{"formula": "P63/mmc ScTe(10-10) on P-3m1 MgBr2(0001)", "xc": "ML-r2SCAN+rVV10", "remark": "this method failed a lab check", "interfacial work of separation [J/m²]": 0.1}
{"formula": "Cmcm ZrSi(001)/I4/mmm K₂HgO₂(001) interface", "xc": "ML-r2SCAN+rVV10", "remark": "this method failed a lab check", "interfacial work of separation [J/m²]": 1.4}
{"formula": "P63/mmc WS2(0001) on Cmcm YSi(111)", "xc": "ML-r2SCAN+rVV10", "remark": "this method failed a lab check", "interfacial work of separation [J/m²]": 0.7}
{"formula": "Pm3̄m PrMg(110)/Pm3̄m CsPbBr₃(110) interface", "xc": "ML-r2SCAN+rVV10", "remark": "this method failed a lab check", "interfacial work of separation [J/m²]": 1.3}
{"formula": "Fd-3m LuRh2(100) on Fd-3m HfW2(110)", "xc": "ML-r2SCAN+rVV10", "remark": "this method failed a lab check", "interfacial work of separation [J/m²]": 5.3}
{"formula": "R3̄m Ti₅Al₂C₃(0001)/Fd3̄m Si(100) interface, fit 4", "xc": "ML-r2SCAN+rVV10", "remark": "this method failed a lab check", "interfacial work of separation [J/m²]": 3.8}
{"formula": "Fd3̄m LuRh₂(110)/Fm3̄m BaSe(100) interface", "xc": "ML-r2SCAN+rVV10", "remark": "this method failed a lab check", "interfacial work of separation [J/m²]": 1.4}
{"formula": "Fd3̄m MgCu₂(110)/Fd3̄m MgAl₂O₄(110) interface", "xc": "ML-r2SCAN+rVV10", "remark": "this method failed a lab check", "interfacial work of separation [J/m²]": 1.6}
{"formula": "P6₃/mmc Ti(0001)/P3₁21 Te(101̄0) interface", "xc": "ML-r2SCAN+rVV10", "remark": "this method failed a lab check", "interfacial work of separation [J/m²]": 3.1}
{"formula": "P4₂/mnm RuO₂(100)/P6₃/mmc MoSe₂(0001) interface", "xc": "ML-r2SCAN+rVV10", "remark": "this method failed a lab check", "interfacial work of separation [J/m²]": 0.4}
{"formula": "P4/nmm LaOBr(001)/Cmcm InVO₄(010) interface", "xc": "ML-r2SCAN+rVV10", "remark": "this method failed a lab check", "interfacial work of separation [J/m²]": 0.4}
{"formula": "Pm-3m ErMg(110) on P63/mmc Pm(0001)", "xc": "ML-r2SCAN+rVV10", "remark": "this method failed a lab check", "interfacial work of separation [J/m²]": 2.0}
{"formula": "I-42d CuInSe2(110) on F-43m SiC(110)", "xc": "ML-r2SCAN+rVV10", "remark": "this method failed a lab check", "interfacial work of separation [J/m²]": 1.5}
{"formula": "P6̄m2 WN(101̄0)/Fm3̄m DyH₂(111) interface", "xc": "ML-r2SCAN+rVV10", "remark": "this method failed a lab check", "interfacial work of separation [J/m²]": 2.3}
{"formula": "Fm3̄m CaTe(100)/P3₁21 AlAsO₄(0001) interface", "xc": "ML-r2SCAN+rVV10", "remark": "this method failed a lab check", "interfacial work of separation [J/m²]": 1.0}
{"formula": "F4̄3m ZnSe(110)/P4₂/mnm ZnSb₂O₆(101) interface", "xc": "ML-r2SCAN+rVV10", "remark": "this method failed a lab check", "interfacial work of separation [J/m²]": 0.7}